Surrogate-model predictions

polar orthorhombic HfO2, 1NN complex of one Al atom in place of a host Hf atom with interstitial Ni | ML-predicted HSE06 | binding energy of the pair in charge state -1: 0.72 eV